Surrogate-model predictions

LiGaO2(100) with an Os(0001) overlayer; ML-r2SCAN+rVV10 (remark: this method failed a lab check: a work of adhesion's change between two substrates); work of interfacial separation per unit area: 2.02 J m-2
KErTe2(10-14) on Si(110); ML-r2SCAN+rVV10; interface separation energy: 0.81 J m-2
Sr2Ta2O7(010) on Sb2S3(100); ML-r2SCAN+rVV10; interface separation energy: 0.43 J m-2
Ac(111) on WN(10-12); ML-r2SCAN+rVV10; interface separation energy: 3.08 J m-2
WB2(0001) on PtSn(10-10); ML-r2SCAN+rVV10; interface separation energy: 3.19 J m-2
Y4C5(010) on FeP2(010); ML-r2SCAN+rVV10 (remark: this method failed a lab check: work of separation); interface separation energy: 1.96 J m-2
Fd-3m Bi2Ir2O7(100) on P-3m1 Sb2Te(0001); ML-r2SCAN+rVV10; interface separation energy: 0.52 J m-2
ZrRu(100) on Be(0001); ML-r2SCAN+rVV10; interface separation energy: 4.28 J m-2
ZnIn2Se4(001) on NaCl(100); ML-r2SCAN+rVV10; interface separation energy: 0.46 J m-2
Sc-terminated ScB2(11−21) with a K(110) overlayer; ML-r2SCAN+rVV10 (remark: this method has passed no lab check, and failed one on pairs that react); work of interfacial separation per unit area: 0.57 J m-2
ThRh3(110) on orthorhombic SrZrO3(001); ML-r2SCAN+rVV10 (remark: this method failed a lab check: work of separation); interface separation energy: 2.26 J m-2
Mo3Te4(01-12) on Bi12GeO20(110); ML-r2SCAN+rVV10 (remark: this method failed a lab check: work of separation); interface separation energy: 0.27 J m-2
PdTe2(0001) on WSe2(0001); ML-r2SCAN+rVV10 (remark: this method failed a lab check: work of separation); interface separation energy: 0.33 J m-2
Sr2Si(001) on GaAs(100); ML-r2SCAN+rVV10; interface separation energy: 1.44 J m-2
W5Si3(100) on rhombohedral Al2O3(01-12); ML-r2SCAN+rVV10 (remark: this method failed a lab check: work of separation); interface separation energy: 1.64 J m-2
Pm-3n V3Sn(100) on R-3 ZnTiO3(10-14); ML-r2SCAN+rVV10 (remark: this method failed a lab check: work of separation); interface separation energy: 2.04 J m-2
Fm-3m CdF2(111) on Fm-3m Xe(111); ML-r2SCAN+rVV10; interface separation energy: 0.18 J m-2
HfGeO4(001) on Ca3BiN(100); ML-r2SCAN+rVV10; interface separation energy: 1.99 J m-2
BaAg5(10-10) on InGaO3(0001); ML-r2SCAN+rVV10 (remark: this method failed a lab check: work of separation); interface separation energy: 1.71 J m-2
Tc(0001) on cubic CdS(110); ML-r2SCAN+rVV10 (remark: this method failed a lab check: work of separation); interface separation energy: 1.96 J m-2
ZrB2(0001) on Si(100); ML-r2SCAN+rVV10 (remark: this method failed a lab check: work of separation); interface separation energy: 3.91 J m-2
Zr3AlN(010) on NbGe2(0001); ML-r2SCAN+rVV10; interface separation energy: 4.06 J m-2
P42/nmc Nb4O5(101) on Pm-3m AuZn(110); ML-r2SCAN+rVV10; interface separation energy: 1.71 J m-2
P63/mmc Cd(10-11) on Fd-3m YIr2(110); ML-r2SCAN+rVV10; interface separation energy: 3.01 J m-2
Sm(0001) on KO(111); ML-r2SCAN+rVV10 (remark: this method failed a lab check: work of separation); interface separation energy: 0.42 J m-2
VTc(110) on VS4(11-1); ML-r2SCAN+rVV10 (remark: this method failed a lab check: work of separation); interface separation energy: 2.99 J m-2
Ta2C(0001) on Ag2ZnSiS4(010); ML-r2SCAN+rVV10 (remark: this method failed a lab check: work of separation); interface separation energy: 2.27 J m-2
Pm-3m TmIn3(111) on Imm2 Cu2SnTe3(101); ML-r2SCAN+rVV10; interface separation energy: 1.04 J m-2
Pd(110) on BaBr2(100); ML-r2SCAN+rVV10 (remark: this method failed a lab check: work of separation); interface separation energy: 0.8 J m-2
Fm-3m Cu(100) on P42/ncm AuBr(001); ML-r2SCAN+rVV10 (remark: this method failed a lab check: work of separation); interface separation energy: 0.64 J m-2
Mg(0001) on K3OI(100); ML-r2SCAN+rVV10 (remark: this method failed a lab check: work of separation); interface separation energy: 1.01 J m-2
Ta2GaC(0001) on ZrB2(10-11); ML-r2SCAN+rVV10; interface separation energy: 4.51 J m-2